Machine-learning estimates, not calculations

| crystal | method | remark | work of separation [J/m2] |
|---|---|---|---|
| hexagonal Be(0001) covered by Mn5Si3-type Y₅Si₃(0001) | surrogate r2SCAN+rVV10 | - | 2.14 |
| tetragonal CdZnTe₂(001) [zincblende (100)] covered by tetragonal MoB(001) | surrogate r2SCAN+rVV10 | this method failed a lab check: work of separation | 1.17 |
| rhombohedral MoS₂(0001) covered by NaCl-type PaN(111) | surrogate r2SCAN+rVV10 | this method failed a lab check: work of separation | 1.9 |
| I41md NbAs(101) on F-43m GaN(110) | surrogate r2SCAN+rVV10 | this method failed a lab check: work of separation | 1.76 |
| Fd-3m YPt2(110) on Pm-3m MgAg(110) | surrogate r2SCAN+rVV10 | - | 2.74 |
| Fm-3m Rb2Se(111) on R-3m Ba3P2O8(0001) | surrogate r2SCAN+rVV10 | - | 0.74 |
| Fm-3m ScS(100) on F-43m GaN(100) | surrogate r2SCAN+rVV10 | this method failed a lab check: work of separation | 3.17 |
| R-3 ScCl3(0001) on P21/m V2O5(001) | surrogate r2SCAN+rVV10 | - | 0.16 |
| Ta(110) on top of scheelite-structured BaWO₄(101) | surrogate r2SCAN+rVV10 | this method failed a lab check: a work of adhesion's change between two substrates | 0.87 |
| hexagonal TaSi₂(101̄1) covered by L12 TmIn₃(110) | surrogate r2SCAN+rVV10 | - | 2.41 |
| α-Co₂Si(101) covered by rhombohedral Bi₄Se₃(0001) | surrogate r2SCAN+rVV10 | - | 1.72 |
| orthorhombic Ag₂BaSnS₄(010) covered by hexagonal Ru(0001) | surrogate r2SCAN+rVV10 | this method failed a lab check: work of separation | 2.18 |